Learned estimates of DFT results for materials that may not exist:

At the ML-r2SCAN level, the (30-31) surface of TmAgTl [P-62m] shows a surface energy of 1.04 J m⁻².
At the ML-HSE06 level, non-crystalline AlMgSiOx (Al:Mg:Si = 40:36:24) (remark: a learned potential made the glass) shows an estimated gap with tail states of 5.15 eV.
At the ML-r2SCAN level, BaSrDy4O8 [#26] shows a B0 of 128 GPa.
At the ML-r²SCAN and HSE06 level, Ga2As2Se3O3 [#36] shows an electronic contribution to the dielectric constant of 5.37.